Machine-learning estimates, not calculations

According to ML-estimated HSE, the zirconium-hafnium pair (Zr_Hf–Hf_i) in baddeleyite-type hafnium oxide has an association energy for Zr_Hf^0 + Hf_i^-2 → (Zr_Hf-Hf_i)^-2 (positive if bound) of 0.65 eV.